Surrogate-model predictions

At the surrogate r2SCAN+rVV10 level, HfTe₂(0001) (P3̄m1) on Nb₃B₂(100) (P4/mbm) shows an interface separation energy of 1.58 J m⁻². At the surrogate r2SCAN+rVV10 level, Ti₂GaN(0001) (P6₃/mmc) on B₆O(101̄1) (R3̄m) (remark: this method failed a lab check: work of separation) shows an interface separation energy of 5.43 J m⁻². At the surrogate r2SCAN+rVV10 level, MgTiO₃(011̄2) (R3̄) on 4H SiC(112̄0) shows an interface separation energy of 3.1 J m⁻². At the surrogate r2SCAN+rVV10 level, SrS₂(100) (I4/mcm) on La₂O₂S(011̄1) (P3̄m1) shows an interface separation energy of 0.73 J m⁻². According to surrogate r2SCAN+rVV10, P41212 Ti5Si4(001) on P63/mmc TiSe(10-10) has an interface separation energy of 2.4 J m⁻². According to surrogate r2SCAN+rVV10, Fd-3m YRh2(110) on P-4m2 HgCdTe2(100) [zincblende (110)] (remark: this method failed a lab check: work of separation) has an interface separation energy of 2.05 J m⁻². At the surrogate r2SCAN+rVV10 level, CdCl₂(0001) (R3̄m) on BeTe(111)B (F4̄3m) shows an interface separation energy of 0.19 J m⁻². At the surrogate r2SCAN+rVV10 level, I4/mmm MoSi2(101) on P63/mmc SrCuAs(10-10) (remark: this method failed a lab check: work of separation) shows an interface separation energy of 1.56 J m⁻².